ML estimates for known or invented materials.

We ran ML-r2SCAN meta-GGA on NaCu2F4 (I41/amd) and found that its imaginary permittivity ε″ at 633 nm is 0.1.
We ran ML-r2SCAN meta-GGA on MgNdOPt (F4̄3m, cubic) and found that its imaginary permittivity ε″ at 633 nm is 7.1.
We ran ML-r2SCAN meta-GGA on CoIn₅Lu (P4/mmm, tetragonal) and found that its imaginary permittivity ε″ at 633 nm is 31.6.
When TiNbPdCu (P4mm) is calculated with ML-r2SCAN meta-GGA, the imaginary permittivity ε″ at 633 nm is 30.5.
We ran ML-r2SCAN meta-GGA on Bi₃Fe₆O₄Sc (P6̄m2, hexagonal) and found that its imaginary permittivity ε″ at 633 nm is 16.6.
When Co₂SSe₃ (C2/m, monoclinic) is calculated with ML-r2SCAN meta-GGA, the imaginary permittivity ε″ at 633 nm is 16.5.
We ran ML-r2SCAN meta-GGA on MnNi₃Y₂ (P6₃/mmc, hexagonal) and found that its imaginary permittivity ε″ at 633 nm is 23.8.
When In₅Rh₂Ti₄ (Pmc2₁, orthorhombic) is calculated with ML-r2SCAN meta-GGA, the imaginary permittivity ε″ at 633 nm is 23.8.
When Zr2Ir2Si (C2/c) is calculated with ML-r2SCAN meta-GGA, the imaginary permittivity ε″ at 633 nm is 20.4.
When NbAu3 (Cmmm) is calculated with ML-r2SCAN meta-GGA, the imaginary permittivity ε″ at 633 nm is 18.6.
When La4CdSeS2 (P2/m) is calculated with ML-r2SCAN+rVV10, the imaginary permittivity ε″ at 633 nm is 6.5.
When Al₁₃Au₉K₄ (P6̄m2, hexagonal) is calculated with ML-r2SCAN meta-GGA, the imaginary permittivity ε″ at 633 nm is 12.2.
We ran ML-r2SCAN meta-GGA on La3ScTl16Cu4Ge8 (P4/mmm) and found that its imaginary permittivity ε″ at 633 nm is 26.2.
We ran ML-r2SCAN meta-GGA on IrNi₂Rh₉ (P4/mmm, tetragonal) and found that its imaginary permittivity ε″ at 633 nm is 34.7.
We ran ML-r2SCAN meta-GGA on LaCuAl11 (C2/m) and found that its imaginary permittivity ε″ at 633 nm is 28.7.
We ran ML-r2SCAN meta-GGA on As₂Ir₃Zn₄ (C2/m, monoclinic) and found that its imaginary permittivity ε″ at 633 nm is 16.7.